Estimated by a model fitted to DFT

Task: estimate the surrogate r²SCAN+rVV10 result for 1:2 ordered perovskite Ba3MgNb2O9(10-12) covered by full-Heusler Co2FeAl(110) (remark: this method failed a lab check: work of separation).
Answer: W_sep 1.35 J m⁻²

Task: estimate the surrogate r²SCAN+rVV10 result for PbFCl-type LaSF(001) covered by cubic Ca(100) (remark: this method failed a lab check: work of separation).
Answer: W_sep 1.13 J m⁻²

Q: What does surrogate r²SCAN+rVV10 give for CuPd(110) on C(001) (diamond structure) (remark: this method failed its lab check)?
A: The W_sep is 3.25 J m⁻².

Q: What does surrogate r²SCAN+rVV10 give for tetragonal BaTiO3(100) covered by cubic AlAs(100)?
A: The W_sep is 1.83 J m⁻².